Machine-learning estimates, not calculations

Calculations on Cmc21 WP2(010) on Pm-3m YbPd(111) with ML-estimated r2SCAN+rVV10 yield a work of separation of 2.55 J/m².
With ML-estimated r2SCAN+rVV10, we obtain for Ba3In2O6(001) [I4/mmm] deposited on La2Hf2O7(110) [Fd-3m] a work of separation of 0.84 J/m².
Calculations on Pt(100) [Fm-3m] deposited on NaInSe2(10-14) [R-3m] with ML-estimated r2SCAN+rVV10 (remark: this method failed a lab check: work of separation) yield a work of separation of 1.76 J/m².
With ML-estimated r2SCAN+rVV10, we obtain for Zr5Ge3(0001) [P63/mcm] deposited on SrMg2Bi2(0001) [P-3m1] (remark: this method failed a lab check: work of separation) a work of separation of 2.27 J/m².